Machine-learning estimates, not calculations

ML-estimated r²SCAN+rVV10 gives Pt2Ge3 (100) on a TaNi2 (001) substrate a work of separation W_sep of 3.7 J/m^2. ML-estimated r²SCAN+rVV10 gives MgV2O6 (001) on a BaAu2O4 (101) substrate a work of separation W_sep of 1.3 J/m^2. ML-estimated r²SCAN+rVV10 gives Ag(111) on PbF2(111) (fluorite structure) (remark: this method failed a lab check: a work of adhesion's change between two substrates) a work of separation W_sep of 0.6 J/m^2. ML-estimated r²SCAN+rVV10 predicts that Fd-3m ZrMo2(111) on I4/mmm WSi2(110) has a work of separation W_sep of 4.8 J/m^2. ML-estimated r²SCAN+rVV10 gives CuTe (001) on a Ta2Ni (211) substrate a work of separation W_sep of 2.1 J/m^2. ML-estimated r²SCAN+rVV10 gives Ba (110) on rhombohedral MoB2-structured MoB2 (01−12) (remark: this method has passed no lab check, and failed one on pairs that react) a work of separation W_sep of 2.2 J/m^2. ML-estimated r²SCAN+rVV10 gives Pt (111) on a Mo3Si (110) substrate a work of separation W_sep of 5.1 J/m^2. ML-estimated r²SCAN+rVV10 gives LiGa (100) on a Ca3SnO (100) substrate (remark: this method failed a lab check: work of separation) a work of separation W_sep of 1 J/m^2. ML-estimated r²SCAN+rVV10 gives Al3Sc (111) on Al-ended 211 MAX-structured Nb2AlC (0001) (remark: this method has passed no lab check, and failed one on pairs that react) a work of separation W_sep of 2.6 J/m^2. ML-estimated r²SCAN+rVV10 gives Mg (10-10) on an Os (10-11) substrate a work of separation W_sep of 3.5 J/m^2. ML-estimated r²SCAN+rVV10 predicts that Nb5Ge3 (110) on a TaN (11-20) [P-6m2] substrate has a work of separation W_sep of 4 J/m^2. ML-estimated r²SCAN+rVV10 gives HoTl (110) on a ZrW2 (110) substrate a work of separation W_sep of 3.5 J/m^2. ML-estimated r²SCAN+rVV10 gives RbDyO2 (10-14) on a ScTaO4 (110) substrate a work of separation W_sep of 1.2 J/m^2. ML-estimated r²SCAN+rVV10 gives Ta2C (0001) on a Ti3O (10-10) substrate a work of separation W_sep of 4.2 J/m^2. ML-estimated r²SCAN+rVV10 gives Cmcm NiB(110) on Pm-3m LaPd3(111) a work of separation W_sep of 2.8 J/m^2. ML-estimated r²SCAN+rVV10 predicts that Co (0001) on TaN-ended ε-Fe2N-structured Ta2N (11−21) (remark: this method has passed no lab check, and failed one on pairs that react) has a work of separation W_sep of 4.3 J/m^2.